{"compound": "YGeTaO6", "space_group": "No. 149", "method": "ML-r2SCAN", "static k value": 21.0}
{"compound": "TlLuO2", "space_group": "No. 166", "system": "temperature: 300", "method": "ML-r2SCAN", "average LTC at 300 K excluding isotope scattering, from r2SCAN Boltzmann transport calculations [W/m-K]": 5.3}
{"compound": "BaMoO4", "space_group": "I41/a", "system": "La on Ba's site, in the growth that favours it most", "method": "ML-r2SCAN with HSE06 band edges", "remark": "further charges may be stable", "E_form (E_F at midgap) [eV]": -1.29}
{"compound": "Sb3MnTe4", "space_group": "No. 215", "system": "(100) facet", "method": "ML-r2SCAN+rVV10", "ionisation energy [eV]": 4.61}
{"compound": "Na2GaPb", "space_group": "No. 216", "method": "ML-HSE06", "estimated E_g [eV]": 0.00}
{"compound": "CoAl contact on Ga2AsSb(110)", "method": "ML-r2SCAN", "specific interfacial energy [J m⁻²]": 1.34}
{"compound": "In4C3", "space_group": "I-43d", "method": "ML-r2SCAN", "estimated E_g [eV]": 0.00}
{"compound": "InLa2Ag6", "space_group": "No. 191", "method": "ML-r2SCAN", "plasma frequency [eV]": 4.23}